Machine-learning estimates, not calculations

zinc-blende GaAs, complex of silver on the gallium site and vanadium at an interstitial site; ML-estimated hybrid DFT (HSE06) (remark: shallow levels aren't counted); (0/-1) defect level above the top of the valence band: 0.91 eV
α-quartz SiO$_{2}$, $\mathrm{Cd_{Si}}$-$\mathrm{Va_{O}}$; ML-hybrid DFT (HSE06) (remark: shallow levels aren't counted); (+2/+1) defect level above the top of the valence band: 0.21 eV
β-Ga$_{2}$O$_{3}$, $\mathrm{N_{O}}$-$\mathrm{Si_{O}}$; estimated hybrid DFT (HSE06) (remark: shallow levels aren't counted); (+1/-1) defect level above the top of the valence band: 3.07 eV
hexagonal La$_{2}$O$_{3}$, $\mathrm{Cu_{i}}$-$\mathrm{N_{i}}$; estimated hybrid DFT (HSE06) (remark: shallow levels aren't counted); (+4/+3) defect level above the top of the valence band: 1.6 eV